Approximate values from a learned model (not first-principles results)

ML-r2SCAN run on monoclinic Ba2CaO6W [C2/m] finished: birefringence = 0.011
ML-HSE06 run on orthorhombic Ga4MnSe8Sr [Pnma] finished: birefringence = 0.107
ML-HSE06 run on hexagonal Al12MgO19 [P63mc] finished: birefringence = 0.008
ML-HSE06 run on monoclinic BiNaO2 [C2/c] finished: birefringence = 0.243
ML-r2SCAN run on rhombohedral LiO2Tb [R-3m] finished: birefringence = 0.133
ML-r2SCAN run on rhombohedral BBe2F2O3Rb [R32] finished: birefringence = 0.082
ML-r2SCAN run on triclinic C16H16ClNO2 [P-1] finished: birefringence = 0.337
ML-HSE06 run on La2PtSrO6 [R3] finished: birefringence = 0.061
ML-r2SCANh, of the electrons alone, at long wavelengths run on trigonal LuO2Rb [P-3] finished: birefringence = 0.075
ML-HSE06 run on monoclinic ErLaSe3 [P21/m] finished: birefringence = 0.059
ML-r2SCAN, of the electrons alone, at long wavelengths run on monoclinic CuHo2O6Ti [P21/c] finished: birefringence = 0.091
ML-r2SCAN run on trigonal CaCl2O2 [P-3m1] finished: birefringence = 0.253
ML-HSE06 run on rhombohedral Br6K2Pu [R-3] finished: birefringence = 0.029
ML-HSE06 run on monoclinic LiS2Sm [C2/m] finished: birefringence = 0.143
ML-HSE06, on the structure from r2SCAN+U, of the electrons alone, at long wavelengths run on trigonal Ca2O3V [P-3m1] finished: birefringence = 0.029
ML-HSE06 run on tetragonal CuGa2LiSe4 [I-4] finished: birefringence = 0.023
ML-r2SCAN run on monoclinic CaCr2O7 [P21] finished: birefringence = 0.089
ML-r2SCAN run on tetragonal FeO8P2Y [I-4m2] finished: birefringence = 0.153
ML-r2SCAN run on Ag3CuS2 [R32] finished: birefringence = 0.149
ML-r2SCAN run on tetragonal Ge2PtRuTa2 [I-42d] finished: birefringence = 0.014
ML-HSE06 run on monoclinic Dy8O10Pb3S14W3 [C2/m] finished: birefringence = 0.175
ML-r2SCAN, of the electrons alone, at long wavelengths run on monoclinic BiInNa2S4 [P2/c] finished: birefringence = 0.487
ML-PBE0, of the electrons alone, at long wavelengths run on BiGaO3 [Pca21] finished: birefringence = 0.130
ML-HSE06 run on NaBiCu2F8 [I422] finished: birefringence = 0.029